Estimates for ideal, clean interfaces

| Formula | Theory | Remark | Work of separation [J/m²] |
|---|---|---|---|
| hexagonal V2AlC(0001) on an α-SnWO4(010) substrate | ML-r2SCAN+rVV10 | this method failed a lab check: work of separation | 1.35 |